Machine-learning estimates, not calculations

| crystal | functional | work of separation [J/m2] |
|---|---|---|
| tetragonal TiAlN2 (110) [rock salt (100)] grown on tetragonal Hf2Si (001) | ML-r2SCAN+rVV10 | 3.26 |
| tetragonal ThOTe (001) grown on hexagonal BN (0001) | ML-r2SCAN+rVV10 | 0.29 |